1. AlGa3Zn4Mg2 (P-4m2): ML-r2SCAN imaginary dielectric function ε2 (interband only) at 1.25 eV 19.5
2. CoTi3O5 (C2/m): ML-r2SCAN+U vibrational Helmholtz energy A_vib at 200 K 57.3 meV per atom
3. Ag2SeBr5 (Cmcm): ML-r2SCAN+rVV10 net spin moment 0.000 μB/atom
4. Mg3Pt2FeLa3 (P-62m): ML-r2SCAN plasma frequency along the direction where it is lowest 2.06 eV